## Zn2Sn (Fm-3m), Zn–Sn antisite pair, charge: 0
ML-DFT (r2SCAN) results
formation energy of a close antisite pair: 0.8 eV

## Ti9Mn4Nb3H4C8 (P-3m1), H–Ti antisite pair, charge: 0
ML-DFT (r2SCAN) results
formation energy of a close antisite pair: 3.3 eV

## Sn2Sb2Te4S (P-3m1), Sb and Te on each other's sites, charge: 0
ML-DFT (r2SCAN) results
formation energy of a close antisite pair: 0.7 eV

## Li2SbSe3 (P-1), Sb–Li antisite pair, charge: 0
ML-DFT (r2SCAN) results
formation energy of a close antisite pair: 1.3 eV

## Al5ScN6 (C2/m), Sc–Al antisite pair, charge: 0
ML-DFT (r2SCAN) results
formation energy of a close antisite pair: 0.0 eV

## Sr3ZnGa4FePd2 (Pm), Zn–Pd antisite pair, charge: 0
ML-DFT (r2SCAN) results
formation energy of a close antisite pair: 0.2 eV

## LaAuZn (Pnma), Zn and Au on each other's sites, charge: 0
ML-DFT (r2SCAN) results
formation energy of a close antisite pair: 0.4 eV

## Nb2GeC2Se2 (P-3m1), Nb–Se antisite pair, charge: 0
ML-DFT (r2SCAN) results
formation energy of a close antisite pair: 5.5 eV

## Ba3Ni7C2 (R-3m), Ba–C antisite pair, charge: 0
ML-DFT (r2SCAN) results
formation energy of a close antisite pair: 5.2 eV

## ScGeTe3 (R-3), Sc–Te antisite pair, charge: 0
ML-DFT (r2SCAN) results
formation energy of a close antisite pair: 4.6 eV

## NiZn (Cmcm), Zn–Ni antisite pair, charge: 0
ML-DFT (r2SCAN) results
formation energy of a close antisite pair: 0.6 eV

## CsYZnTe3 (Cmcm), Cs–Te antisite pair, charge: 0
ML-DFT (r2SCAN) results
formation energy of a close antisite pair: 4.1 eV

## Nd2Sm4Mo6O21 (Pnnm), Sm–Mo antisite pair, charge: 0
ML-r2SCAN+U results
formation energy of a close antisite pair: 2.9 eV

## Cs2NaAuCl6 (I4/mmm), Na–Au antisite pair, charge: 0
ML-r2SCAN+rVV10 results
formation energy of a close antisite pair: 1.3 eV

## MgScHf2N4 (Imma), Mg–Hf antisite pair, charge: 0
ML-DFT (r2SCAN) results
formation energy of a close antisite pair: -0.3 eV

## Al2PSe (R-3m), P–Al antisite pair, charge: 0
ML-DFT (r2SCAN) results
formation energy of a close antisite pair: 3.3 eV

## Sr2Cd2In3Bi4 (C2/m), Cd–Bi antisite pair, charge: 0
ML-r2SCAN+rVV10 results
formation energy of a close antisite pair: 0.8 eV

## CrFeRuAl (Imm2), Ru–Fe antisite pair, charge: 0
ML-DFT (r2SCAN) results
formation energy of a close antisite pair: -0.1 eV

## AlNb3 (Fm-3m), Al–Nb antisite pair, charge: 0
ML-DFT (r2SCAN) results
formation energy of a close antisite pair: 0.0 eV

## Cu5Sr2S7 (C2), Cu–Sr antisite pair, charge: 0
ML-DFT (r2SCAN) results
formation energy of a close antisite pair: 1.9 eV

## TmMn4Al8 (I4/mmm), Al–Mn antisite pair, charge: 0
ML-DFT (r2SCAN) results
formation energy of a close antisite pair: 0.9 eV

## Mn2ZnSc3 (P4/mmm), Zn and Mn on each other's sites, charge: 0
ML-DFT (r2SCAN) results
formation energy of a close antisite pair: -0.1 eV

## Nb3AlN (Cmcm), Nb–Al antisite pair, charge: 0
ML-DFT (r2SCAN) results
formation energy of a close antisite pair: 2.6 eV

## Sc2MoO6 (C2/c), Sc–Mo antisite pair, charge: 0
ML-DFT (r2SCAN) results
formation energy of a close antisite pair: 1.9 eV